Surrogate-model predictions

Formula & Theory & Remark & Work of separation [J/m2] \\
\hline
hexagonal Be(0001)/rhombohedral AlF3(0001) & ML-estimated r²SCAN+rVV10 & this method failed a lab check: work of separation & 0.5 \\
hexagonal Hf(10-11)/cubic InP(110) & ML-estimated r²SCAN+rVV10 & this method failed a lab check: work of separation & 2.7 \\
rhombohedral NiTiO3(0001)/hexagonal CdS(0001)B & ML-estimated r²SCAN+rVV10 & - & 1.5 \\
rhombohedral Ti2O3(01-12)/orthorhombic MoGe2(001) & ML-estimated r²SCAN+rVV10 & - & 1.9 \\
Fm-3m CoSi2(111) on P63/mmc Ta2AlC(0001) & ML-estimated r²SCAN+rVV10 & - & 4.5 \\
tetragonal Pd4S(100)/cubic Ba3SnO(110) & ML-estimated r²SCAN+rVV10 & - & 1.9 \\
hexagonal WSe2(0001)/trigonal BaMg2P2(0001) & ML-estimated r²SCAN+rVV10 & - & 0.4 \\
trigonal Ti6O(10-10)/hexagonal Os(10-11) & ML-estimated r²SCAN+rVV10 & - & 5.7 \\
orthorhombic IrGe(011)/hexagonal Nb2GaC(0001) & ML-estimated r²SCAN+rVV10 & - & 4.2 \\
orthorhombic Cu3Ge(001)/cubic Co2MnGe(111) & ML-estimated r²SCAN+rVV10 & - & 3.5 \\
cubic PtIn2(110)/orthorhombic Pd3S(001) & ML-estimated r²SCAN+rVV10 & - & 2.4 \\
tetragonal W2B(211)/tetragonal Mo5Si3(110) & ML-estimated r²SCAN+rVV10 & - & 4.9 \\